These calculated values have been blurred a little, so none is exact.

Using approximate HSE, we find that the segregation energy (from the interior of Si0.5Ge0.5) for Sn in place of Ge or Si at the interface of Si0.5Ge0.5 on Si(110) (1.19×10¹⁴ per cm²) (remark: the alloy is an ordered stand-in) is 0.02 eV.
Note on P substituting for Ge or Si at the Si₀.₅Ge₀.₅/Si(111) heterointerface (0.65 x 10^14 cm^-2) (remark: the alloy is an ordered stand-in): segregation energy (from the interior of Si) with approximate r²SCAN is 0.06 eV.
Next is substitutional N on the As or P site at the In₀.₅Ga₀.₅As/InP(001) heterointerface (0.72 x 10^14 cm^-2), where approximate r²SCAN puts the segregation energy (from the interior of In0.5Ga0.5As) at about -0.1 eV.
According to approximate r²SCAN, the segregation energy (from the interior of In0.5Ga0.5As) for substitutional Sn on the Ga or In site at the In₀.₅Ga₀.₅As/InP(001) heterointerface (0.72 x 10^14 cm^-2) equals 0.2 eV.
Estimated segregation energy (from the interior of Si0.75Ge0.25) for the Na interstitial at the interface between Si₀.₇₅Ge₀.₂₅ and the Si(110) substrate (0.6 x 10^14 cm^-2) (remark: the alloy is an ordered stand-in) (approximate r²SCAN): about -0.1 eV.
Within the approximate r²SCAN approximation, the segregation energy (from the interior of GaAs) for B in place of Al or Ga at the interface of Al0.5Ga0.5As on GaAs(001) (0.78×10¹⁴ per cm²) takes the value about 0.0 eV.
Approximate r²SCAN | Sb in place of Ge at the interface of GaAs on Ge(001) (1.55×10¹⁴ per cm²) | segregation energy (from the interior of Ge) | about 0.0 eV
In the approximate r²SCAN description of Si₀.₅Ge₀.₅ on Ge(001) with a substitutional P impurity (Ge or Si site) at the interface (1.55 x 10^14 cm^-2) (remark: the alloy is an ordered stand-in), the segregation energy (from the interior of Ge) is -0.17 eV.
Note that the approximate HSE segregation energy (from the interior of GaAs) for substitutional Ge on the Al or Ga site at the Al₀.₂₅Ga₀.₇₅As/GaAs(001) heterointerface (1.56 x 10^14 cm^-2) is -0.05 eV.
